Within ML-DFT-r2SCAN, barium lead oxide (Ba2PbO3) [P2_13, #198] (T = 300 K) is found to have an isotopically pure lattice thermal conductivity of 1.14 W/(m K). Within ML-r2SCAN+rVV10, cesium mercury tin sulfide (Cs2HgSnS4) [C2/m, #12] (temperature: 300) is found to have a mean lattice thermal conductivity with one isotope of each element at 300 K by the Boltzmann equation in r2SCAN of 0.46 W/(m K). Within ML-DFT-r2SCAN, barium tungsten titanium nitride (BaWTiN4) [P6_3, #173] (temperature: 300) is found to have a mean lattice thermal conductivity with one isotope of each element at 300 K by the Boltzmann equation in r2SCAN of 1.38 W/(m K). Within ML-DFT-r2SCAN, Ce3BeCrS7 [P63] (at 300 K) is found to have an isotopically pure lattice thermal conductivity of 2.44 W/(m K). Within ML-DFT-r2SCAN, rubidium silver hafnium selenide (RbAgHfSe3) [Cmcm, #63] (temperature: 300) is found to have a mean lattice thermal conductivity with one isotope of each element at 300 K by the Boltzmann equation in r2SCAN of 1.12 W/(m K). Within ML-r2SCAN+rVV10, InGaS6 [P-421c] (at 300 K) is found to have an isotopically pure lattice thermal conductivity of 2.05 W/(m K). Na2HgGe2S6 [Cc] was studied in ML-DFT-r2SCAN, where its mean lattice thermal conductivity with one isotope of each element at 300 K by the Boltzmann equation in r2SCAN equals 0.50 W/(m K). Within ML-r2SCAN+rVV10, ordered K2.4Rb0.6AtBr2 [P-1, #2] is found to have a mean lattice thermal conductivity with one isotope of each element at 300 K by the Boltzmann equation in r2SCAN of 0.48 W/(m K).